Estimates, from a fitted model

# ML-estimated band-gap energy [electron volts]; ML-estimated melting temperature T_m [kelvin]; ML-estimated Debye θ [K]; ML-estimated compression modulus [gigapascals]; ML-estimated thermal conductivity [W/(m K)]
Ca₃Si₀.₈Ge₀.₂O: 0.8 1816 455 67 1.44
KGaTe2: 1.6 1040 164 19.9 1.27
Na9GdGa3AgSe11: 2.4 1049 207 31.8 0.69
Ba₆Fe₁₄Al₄O₃₃: 2.4 1778 417 109 3.26
Hg₂.₉₄Te₂Pb₀.₀₆Cl₂: 2.5 714 116 25.8 0.317
Li₂MgGe: 0.9 1178 463 42.7 3.43
K₂MnH₈Se₂O₁₂: 3.6 646 293 26.1 1.15
In₂Al₇Zn₃P₉Te₃: 2.0 1668 348 73 6.5
Ca₅Si₂.₇₅Ge₀.₂₅: 1.1 1534 373 45.7 1.67
TiCdO₂.₄S₀.₆: 2.2 1532 380 133 2.12
Ca₀.₉Ba₀.₁O: 6.2 2633 563 107 6.5
Mo₀.₀₈W₀.₉₂S₂: 2.1 1639 261 57 91
Na5Al9PtSe17: 2.5 1096 206 25.4 1.22
Ba₁.₇Sr₀.₃Zn₀.₂B₂S₅.₂: 3.4 1214 246 34.1 0.98
In1.42Cu0.58Se2.1: 1.2 1139 208 47.9 2.63
Tl2Te2.88Se0.12: 0.59 636 117 22.9 0.378